ML estimates (not simulated directly)

AlNi4Mg (Pmmm); ML-r²SCAN; saturation magnetic polarisation Js 0.09 T
Bi2Ru3O12 (P-3m1); ML-r²SCAN; saturation magnetic polarisation Js 0.01 T
ordered MnNi₄Ge₁.₅Sn₀.₅Al (#99); ML-r²SCAN; saturation magnetic polarisation Js 0.51 T
FeBe3Cd4Mn8P16 (I-4); ML-r²SCAN; saturation magnetic polarisation Js 0.14 T